Surrogate-model predictions for known or invented materials (not first-principles results):

Compound; Symmetry; Theory; rms band velocity at the Fermi level [×10⁵ m/s]
tetragonal La₉MnInGa₄ intermetallic; P4/mmm; ML-r2SCAN meta-GGA; 2.0
cubic YLaCoTi intermetallic; F-43m; ML-r2SCAN meta-GGA; 2.9
Nb6Ru5Al7; C2/m; ML-r2SCAN meta-GGA; 3.3
orthorhombic Ac₅LaAu₆ intermetallic; Immm; ML-r2SCAN meta-GGA; 5.0
Ti2TaGe2; P4/mbm; ML-r2SCAN meta-GGA; 4.1
orthorhombic Ca₄NiBi intermetallic; Cmcm; ML-r2SCAN meta-GGA; 3.4
cubic Yb₂Al₄Re₂H₆Ru; F-43m; ML-r2SCAN meta-GGA; 1.6
tetragonal CrRh₆Zn intermetallic; P4/mmm; ML-r2SCAN meta-GGA; 3.5
trigonal gadolinium zirconium nitride (GdZr₁₂N₃); P3₁; ML-r2SCAN meta-GGA; 1.6
monoclinic Ca₈CuGa₂ intermetallic; C2/m; ML-r2SCAN meta-GGA; 2.7
orthorhombic Ca₂Au₈Zn₃Ga intermetallic; C222; ML-r2SCAN meta-GGA; 7.7
orthorhombic CaGe₅Sn₇; Imm2; ML-r2SCAN meta-GGA; 5.2